Estimated by a model fitted to DFT

1. monoclinic HfO2, nearest-neighbour pair of interstitial Hf and interstitial Cu: surrogate HSE06 binding energy (positive if they attract) (Cu_i(+1) + Hf_i(+1) → Cu_i–Hf_i(+2)) 0.61 eV
2. 4H-SiC, Al replacing a C atom beside an Al_C substitution: ML-HSE06 binding energy (positive if they attract) (between neutral defects) 0.99 eV